Surrogate-model predictions

At the ML-predicted r2SCAN+rVV10 level, Ca(001) on Ti-ended Ti2GaC(0001) (211 MAX structure) (remark: this method has passed no lab check, and failed one on pairs that react) shows a separation work of 2.04 J/m².
According to ML-predicted r2SCAN+rVV10, Fm-3m Pb(100) on Pm-3m MgPd(110) has an ideal work of separation (W_sep) of 1.54 J/m².
According to ML-predicted r2SCAN+rVV10, Pm-3n Nb3Ge(100) on R-3m Ba3Nb2O8(0001) (remark: this method failed a lab check: work of separation) has an ideal work of separation (W_sep) of 1.14 J/m².
At the ML-predicted r2SCAN+rVV10 level, AgMg (110)/thortveitite-structured Y2Si2O7 (111) (remark: this method failed a lab check: a work of adhesion's change between two substrates) shows a separation work of 1.02 J/m².
At the ML-predicted r2SCAN+rVV10 level, Pnnm PtGe2(010) on Pnma Ru2Si(100) shows an ideal work of separation (W_sep) of 3.62 J/m².
At the ML-predicted r2SCAN+rVV10 level, LaMg3 (110) (Fm-3m) deposited on ZrS (001) (P4/nmm) shows an ideal work of separation (W_sep) of 1.01 J/m².
According to ML-predicted r2SCAN+rVV10, GeS (100) (Pnma) deposited on NbBO4 (110) (I41/amd) has an ideal work of separation (W_sep) of 0.26 J/m².
At the ML-predicted r2SCAN+rVV10 level, TcP3 (100) (Pnma) deposited on Tm2O2S (0001) (P-3m1) shows an ideal work of separation (W_sep) of 1.2 J/m².
At the ML-predicted r2SCAN+rVV10 level, Ga (010)/Co2Si-structured Ni2Si (101) (remark: this method has passed no lab check, and failed one on pairs that react) shows a separation work of 2.66 J/m².
According to ML-predicted r2SCAN+rVV10, RuO2 (100) (P42/mnm) deposited on MoP (10-11) (P-6m2) has an ideal work of separation (W_sep) of 2.92 J/m².
At the ML-predicted r2SCAN+rVV10 level, MoO2 (001) (P42/mnm) deposited on Y2Ti2O7 (100) (Fd-3m) (remark: this method failed a lab check: work of separation) shows an ideal work of separation (W_sep) of 1.99 J/m².
At the ML-predicted r2SCAN+rVV10 level, Fm-3m TiN(100) on P63mc KSnAs(10-10) (remark: this method failed a lab check: work of separation) shows an ideal work of separation (W_sep) of 0.67 J/m².
At the ML-predicted r2SCAN+rVV10 level, BiOBr (001) (P4/nmm) deposited on Si3Ge (110) (P-4m2) [diamond structure (100)] shows an ideal work of separation (W_sep) of 0.32 J/m².
According to ML-predicted r2SCAN+rVV10, Au (001)/rock salt-structured SrO (110) (remark: this method failed a lab check: a work of adhesion's change between two substrates) has a separation work of 1.16 J/m².
At the ML-predicted r2SCAN+rVV10 level, P-3m1 Hf2N2S(0001) on P-3m1 MgCl2(0001) shows an ideal work of separation (W_sep) of 0.34 J/m².
According to ML-predicted r2SCAN+rVV10, Mg (0001)/aluminium diboride-structured YB2 (10−11) (remark: this method has passed no lab check, and failed one on pairs that react) has a separation work of 1.64 J/m².
At the ML-predicted r2SCAN+rVV10 level, RbF (100) (Fm-3m) deposited on CdSe (100) (F-43m) shows an ideal work of separation (W_sep) of 0.38 J/m².
At the ML-predicted r2SCAN+rVV10 level, Cmcm ZrSi2(010) on P63/mmc Hf(0001) shows an ideal work of separation (W_sep) of 4.61 J/m².
According to ML-predicted r2SCAN+rVV10, IrGe (001) (Pnma) deposited on LaZn5 (10-10) (P6/mmm) has an ideal work of separation (W_sep) of 3.08 J/m².
According to ML-predicted r2SCAN+rVV10, Sr3SnO (100) (Pm-3m) deposited on Zn (0001) (P63/mmc) has an ideal work of separation (W_sep) of 1.34 J/m².
According to ML-predicted r2SCAN+rVV10, Ta2GaC (0001) (P63/mmc) deposited on Ir2Si (010) (Pnma) has an ideal work of separation (W_sep) of 5.95 J/m².
At the ML-predicted r2SCAN+rVV10 level, CrB (010) (Cmcm) deposited on Nb (110) (Im-3m) shows an ideal work of separation (W_sep) of 5.08 J/m².
At the ML-predicted r2SCAN+rVV10 level, Al3Sc (111)/CuAl2-structured Ni2B (101) (remark: this method has passed no lab check, and failed one on pairs that react) shows a separation work of 3.78 J/m².
According to ML-predicted r2SCAN+rVV10, P63/mmc Ru(0001) on Pm-3m CuAu3(100) has an ideal work of separation (W_sep) of 3.65 J/m².